Calculated results with some random noise added

Q: What does approximate r2SCAN give for the H interstitial carrying total charge +1 in zinc-blende GaAs?
A: The diffusion barrier (in all three dimensions) is 0.46 eV.

Q: What does approximate HSE06 give for F at an interstitial site and an interstitial C atom on neighbouring sites in 4H-SiC (remark: the host may rearrange around C_i–F_i(+1))?
A: The association energy for C_i(+2) + F_i(-1) → C_i–F_i(+1) is 2.99 eV.

Task: estimate the approximate HSE06 result for the N_B-Si_B pair in hexagonal BN (remark: the host may rearrange around N_B–Si_B(0)).
Answer: thermodynamic charge transition level (+1/0) from the valence band 3.08 eV

Q: What does approximate HSE06 give for the +2 state of interstitial Ni in α-Al2O3 (unpaired electrons: 2) (remark: By the program's test, r2SCAN's top is a crossing of two electronic states, and not a smooth saddle)?
A: The migration barrier (in all three dimensions) is 2.32 eV.

Q: What does approximate r2SCAN give for La substituting Zr and migrating via a Zr vacancy in the -5 charge state in ZrO2 (tetragonal) (remark: r2SCAN's barrier changed by -3.96 eV from the smaller supercell to the larger, so it may not be converged in the cell's size; With this defect the whole of the smaller supercell can distort from the tetragonal structure, and fall in r2SCAN by 1.0 eV; The lowest form's or the saddle's largest moves, in the smaller cell and then in HSE06, add up to over 0.8 Å, so HSE06's value is less sure)?
A: The long-range migration barrier (in all three dimensions) is 2.57 eV.

Task: estimate the approximate HSE06 result for Mo substituting for Ga in β-Ga2O3.
Answer: transition level above valence band (+3/+2) 1.38 eV

Task: estimate the approximate HSE06 result for the 1NN complex of one B atom in place of a host Si atom with one B atom in place of a host Si atom in quartz (SiO2) (P3221) (remark: the host may rearrange around B_Si–B_Si(0)).
Answer: fixed-charge binding energy for B_Si(0) + B_Si(0) → B_Si–B_Si(0) 2.33 eV

Task: estimate the approximate HSE06 result for the first-neighbour pair formed by the Zn monovacancy and N on the O sublattice in InGaZnO4 (P2/m) (an ordered alloy) (remark: the host may rearrange around N_O–v_Zn(+5); N_O–v_Zn(+5) may not be converged; N_O–v_Zn(+3) can rearrange into a lower defect; the host may rearrange around N_O–v_Zn(+3); N_O–v_Zn can rearrange into a lower defect).
Answer: E_C − ε(+5/+3) 2.42 eV

Task: estimate the approximate HSE06 result for the first-neighbour pair formed by S on the O sublattice and Nb on the Hf sublattice in monoclinic HfO2 (P21/c) (remark: some electrons of Nb_Hf–S_O(-2) may be the host's own; a level of Nb_Hf–S_O may be missing).
Answer: stabilization energy of the pair in Nb_Hf(-1) + S_O(-1) → Nb_Hf–S_O(-2) 0.62 eV

Task: estimate the approximate HSE06 result for a single Al atom replacing Hf as a nearest neighbour of Sc on the Hf sublattice in Hf0.5Zr0.5O2 in hafnia's polar orthorhombic form, with Hf and Zr in alternate (001) planes (remark: the host may rearrange around Al_Hf–Sc_Hf(0)).
Answer: binding energy of the neutral pair 1.52 eV

Q: What does approximate r2SCAN give for He_i in TiN (rock-salt)?
A: The migration enthalpy (in all three dimensions) is 0.71 eV.

Q: What does approximate HSE06 give for Ag interstitial in the +2 charge state in rutile SnO2 (unpaired electrons: 1)?
A: The energy barrier for diffusion (excluding formation) (along [0 0 1]) is 0.49 eV.

Task: estimate the approximate HSE06 result for C on O's site next to Hf on In's site in bixbyite In2O3 (Ia-3).
Answer: binding energy (positive if they attract) (Fermi level at the conduction band's bottom) -0.27 eV

Q: What does approximate HSE06 give for a N atom occupying a Si site beside an Au_Si substitution in diamond cubic Si?
A: The binding energy for E_F pinned at the conduction band's bottom is 1.51 eV.

Task: estimate the approximate r2SCAN result for Cu on the Ru site paired with a Ru vacancy in hcp Ru.
Answer: diffusion barrier (in all three dimensions) 1.76 eV

Task: estimate the approximate HSE06 result for the Ga_Sn-V_O complex in alpha-SnO (P4/nmm).
Answer: E_B (neutral) 0.24 eV